Machine-learning estimates for known or invented materials

We ran ML-r²SCAN+U on orthorhombic yttrium phosphate (YPO4) (C222_1) and found that its effective mass of electrons along the crystallographic c axis is 0.76 mₑ.